Surrogate-model predictions

crystal, method, remark, work of separation [J/m²]
rock-salt TbAs (100) on pyrite-type PtAs2 (100), ML-predicted r2SCAN+rVV10, this method failed a lab check: work of separation, 1.39
hexagonal WC (10-10) on rhombohedral MgAl2Se4 (0001), ML-predicted r2SCAN+rVV10, this method failed a lab check: work of separation, 0.5
hexagonal MnBi (10-10) on cubic Mo3Ga (110), ML-predicted r2SCAN+rVV10, -, 2.91
cubic YH2 (110) on trigonal SrMg2N2 (10-11), ML-predicted r2SCAN+rVV10, this method failed a lab check: work of separation, 1.43
Imma BaAg2(011) on P-62m NaO(10-10), ML-predicted r2SCAN+rVV10, this method failed a lab check: work of separation, 1.22
cubic BaO (100) on tetragonal BaTiO3 (110), ML-predicted r2SCAN+rVV10, -, 0.6
I-42d ZnSnP2(100) on Pm-3m BaSnO3(100), ML-predicted r2SCAN+rVV10, -, 0.88
Fm-3m Au(111) on P4/mmm FeNi(100), ML-predicted r2SCAN+rVV10, -, 3.36